Surrogate-model predictions

compound, method, remark, separation work [J/m^2]
Fd-3m LaNi2(111) on I-42d CuPN2(100), ML-predicted r²SCAN+rVV10, this method failed a lab check: work of separation, 4
Fm-3m ThGe(100)/Fm-3m NaF(100) interface, ML-predicted r²SCAN+rVV10, this method failed a lab check: work of separation, 0.5
Pm-3m LaSn3(110)/Fd-3m Ge(110) interface, ML-predicted r²SCAN+rVV10, this method failed a lab check: work of separation, 1.6
P4/nmm Ta2Se(001)/P4_2/mmc PtS(101) interface, ML-predicted r²SCAN+rVV10, this method failed a lab check: work of separation, 0.7
Pm-3n V3Sb(100)/Pm-3m LaPd3(111) interface, ML-predicted r²SCAN+rVV10, -, 2.9
C2/m Sr2Ru3O10(100)/I4/mcm TiSb2(112) interface, ML-predicted r²SCAN+rVV10, -, 2.5
Pm-3m LaSn3(111)/Pnma SrZnO2(001) interface, ML-predicted r²SCAN+rVV10, this method failed a lab check: work of separation, 1.6
I4/mcm Co2B(110)/P6_3/mmc Lu(0001) interface, ML-predicted r²SCAN+rVV10, -, 4.5
P6_3/mmc Sr(0001)/P-3m1 PtSe2(0001) interface, ML-predicted r²SCAN+rVV10, -, 1.4
P63/mmc Zn(0001) on I41/amd Sn(110), ML-predicted r²SCAN+rVV10, -, 1
Fm-3m TbN(100)/R-3m RbTmO2(0001) interface, ML-predicted r²SCAN+rVV10, -, 0.2
F-43m GaP(110)/Pbam Bi2Al4O9(010) interface, ML-predicted r²SCAN+rVV10, -, 0.5
Pmmn CuTe(001)/P6_3mc GaN(10-10) interface, ML-predicted r²SCAN+rVV10, this method failed a lab check: work of separation, 0.4
F-43m ZnS(111)A/Fd-3m Si(111) interface, ML-predicted r²SCAN+rVV10, -, 1.5
F-43m ZnS(100)/I4/mcm Ba3TiS5(001) interface, ML-predicted r²SCAN+rVV10, -, 0.9
Pm-3m HfIr3(111)/Pm-3m RuAl(111) interface, ML-predicted r²SCAN+rVV10, -, 4.7